Machine-learning estimates, not calculations

compound; functional; remark; work of separation [J/m2]
CdAs2(100) [I4122]/Ge2As2Te5(0001) [P-3m1] interface; ML-predicted r2SCAN+rVV10; -; 0.48
MoO2(001) [P42/mnm]/CuSe2(010) [Pnnm] interface; ML-predicted r2SCAN+rVV10; -; 1.01
Al(111) [Fm-3m]/VRh3(100) [Pm-3m] interface; ML-predicted r2SCAN+rVV10; -; 4.94
Pm-3m PrB6(111) on Pnma Cr3C(010); ML-predicted r2SCAN+rVV10; -; 3.99
Ta(100) [Im-3m]/Hf5Ge3(10-10) [P63/mcm] interface; ML-predicted r2SCAN+rVV10; -; 4.31
ZrSi(010) [Cmcm]/PtP2(100) [Pa-3] interface; ML-predicted r2SCAN+rVV10; this method failed a lab check: work of separation; 2.01
Fddd TiGe2(111) on Pm-3m PrMg(100); ML-predicted r2SCAN+rVV10; -; 2.5
Fe2O3(0001) [R-3c]/SbI3(0001) [R-3] interface; ML-predicted r2SCAN+rVV10; -; 0.37
TaNi3(001) [Pmmn]/LaNbO4(110) [C2/c] interface; ML-predicted r2SCAN+rVV10; this method failed a lab check: work of separation; 1.17
YGe(001) [Cmcm]/WS2(0001) [P63/mmc] interface; ML-predicted r2SCAN+rVV10; this method failed a lab check: work of separation; 0.76
Fm-3m Au(111) on P3121 GeO2(01-11); ML-predicted r2SCAN+rVV10; this method failed a lab check: work of separation; 1.28
SrMg(100) [Pm-3m]/MoSi2(101) [I4/mmm] interface; ML-predicted r2SCAN+rVV10; -; 2.55
Pm-3m ZrIr3(100) on Im-3 IrAs3(100); ML-predicted r2SCAN+rVV10; this method failed a lab check: work of separation; 3.44
MnIr(110) [P4/mmm]/MgAu(100) [Pm-3m] interface; ML-predicted r2SCAN+rVV10; -; 3.03
Al(100) [Fm-3m]/Bi2GeTe4(0001) [R-3m] interface; ML-predicted r2SCAN+rVV10; this method failed a lab check: work of separation; 0.47
TiO(201) [C2/m]/NaCl(110) [Fm-3m] interface; ML-predicted r2SCAN+rVV10; this method failed a lab check: work of separation; 0.68
P6/mmm AlB2(10-11) on Fm-3m HfB12(110); ML-predicted r2SCAN+rVV10; -; 3.01
Cu(110) [Fm-3m]/Al(111) [Fm-3m] interface; ML-predicted r2SCAN+rVV10; -; 3.17
Ag(110) [Fm-3m]/TaS2(0001) [P63/mmc] interface; ML-predicted r2SCAN+rVV10; -; 1.34
zinc blende-type SiC(110)/Ni(111) interface; ML-predicted r2SCAN+rVV10; this method failed its lab check; 3.72
HfSi2(010) [Cmcm]/MgS(100) [Fm-3m] interface; ML-predicted r2SCAN+rVV10; this method failed a lab check: work of separation; 1.84
Sn(100) on HfO2(210) (polar orthorhombic hafnia structure); ML-predicted r2SCAN+rVV10; this method failed a lab check: a work of adhesion's change between two substrates; 0.8
RuB2(001) [Pmmn]/Sn(100) [I41/amd] interface; ML-predicted r2SCAN+rVV10; -; 2.77
YGe(001) [Cmcm]/SrTl(110) [Pm-3m] interface; ML-predicted r2SCAN+rVV10; -; 1.24
P-3m1 Ag2F(10-10) on P3121 BaZnO2(10-10); ML-predicted r2SCAN+rVV10; this method failed a lab check: work of separation; 1.54
Fm-3m K2O(111) on R3m KBrO3(11-20); ML-predicted r2SCAN+rVV10; -; 0.45
ScB12(111) [Fm-3m]/Nd2O2S(0001) [P-3m1] interface; ML-predicted r2SCAN+rVV10; this method failed a lab check: work of separation; 1.68
P63/mmc Ta4AlC3(0001) on Pm-3m Ti3InN(100); ML-predicted r2SCAN+rVV10; -; 3.94
LaSn3(110) [Pm-3m]/ZrW2(110) [Fd-3m] interface; ML-predicted r2SCAN+rVV10; -; 3.31
Fm-3m Cu(110) on Pnma Ca2Sn(100); ML-predicted r2SCAN+rVV10; this method failed a lab check: work of separation; 1.82
Fm-3m Co(111) on Pm-3m Fe4N(111); ML-predicted r2SCAN+rVV10; -; 5.14
BP(100) [F-43m]/SrAgP(0001) [P63/mmc] interface; ML-predicted r2SCAN+rVV10; -; 1.33